Approximate values: calculated results with some random noise added.

Turning to Tl incorporated on Ge or Si sites at the boundary between the Si0.75Ge0.25 layer and the underlying Si(001) (areal density 0.84 × 10¹⁴ cm⁻²) (remark: the alloy is an ordered stand-in), the approximate r2SCAN meta-GGA segregation energy from bulk Si0.75Ge0.25 amounts to about 0.1 eV.
The table lists the approximate r2SCAN meta-GGA segregation energy from bulk In0.25Ga0.75As for S in place of As at the interface of In0.25Ga0.75As on GaAs(001) (0.78×10¹⁴ per cm²) as about 0.05 eV.
The approximate HSE06 hybrid DFT result for the ΔE_seg (bulk Si → interface) of Li as an interstitial at the interface of Ge on Si(001) (1.69×10¹⁴ per cm²) is about -0.05 eV.
For substitutional Sb on Ge or Si sites at the Si0.5Ge0.5/Ge(001) interface (areal density 0.78 × 10¹⁴ cm⁻²) (remark: the alloy is an ordered stand-in), the ΔE_seg (bulk Ge → interface) at the approximate r2SCAN meta-GGA level of theory is -0.08 eV.
